# A fitted model's guesses for materials that may not exist

Crystal, Symmetry, System, Functional, Remark, Result
NaAg3Ta4O12, R3c, (10-10) surface, ML-DFT-r2SCAN, -, ionization potential 6.11 eV
film of GeS(001) (Pnma) on AlSb(111)B (F-43m), -, -, ML-r2SCAN+rVV10, this method failed a lab check, ideal work of separation (W_sep) 0.63 J m-2
Ti6HgIn5, "Cmmm, orthorhombic", -, ML-DFT-r2SCAN, -, plasma frequency 2.91 eV
CaZnSeO, "P3m1, trigonal", (10-10) surface plane, ML-DFT-r2SCAN, -, surface energy σ 0.56 J m-2
La4HfN5, I4, (110) surface, ML-DFT-r2SCAN, -, DFT-r2SCAN adsorption energy of atomic hydrogen -0.68 eV
Al27P26N, "P2, monoclinic", -, ML-r2SCAN+rVV10, -, predicted band gap 1.90 eV
chalcopyrite LiAlTe2, -, magnesium substitutional on aluminum, ML-r2SCAN+rVV10 with HSE06 band edges, further charges may be stable, (0/−1) charge transition level above the VBM 0.46 eV
Ag4P2S7, "C2/c, monoclinic", "chlorine substitutional on sulfur, growth conditions giving the lowest defect formation energy", ML-r2SCAN with HSE06 band edges, further charges may be stable, formation energy for E_F in the middle of the band gap 1.25 eV